# A fitted model's guesses for real and hypothetical materials

TlMgVBr6 (space group C2); ML-r2SCAN+U+rVV10 shifted to the HSE06 gap; predicted blueshift of the absorption onset from the bandgap: 0.114 eV
tetragonal calcium magnesium manganese fluoride CaMg2MnF8 (space group No. 82); ML-r2SCAN+U shifted to the HSE06 gap; predicted blueshift of the absorption onset from the bandgap: 1.198 eV
monoclinic AlNaO14S4 (space group No. 11); ML-r2SCAN shifted to the HSE06 gap; predicted blueshift of the absorption onset from the bandgap: 1.012 eV
Rb2HfCl4F2 (space group C2/m); ML-r2SCAN+rVV10 shifted to the HSE06 gap; predicted blueshift of the absorption onset from the bandgap: 0.282 eV